formula & symmetry & system & functional & remark & result \\
\hline
MgBe₁₀Sn₂As₃P₇ & P1̄, #2 & substitutional aluminum impurity at the beryllium site & ML-r2SCAN+rVV10 with HSE06 band edges & further charges may be stable & (0/+) donor level above the valence band 1.17 eV \\
Ni₃CrMo₂O₁₂ & P1̄, #2 & - & ML-r²SCAN & - & isotopically pure average lattice thermal conductivity at room temperature (r2SCAN, BTE) 2.35 W/m·K \\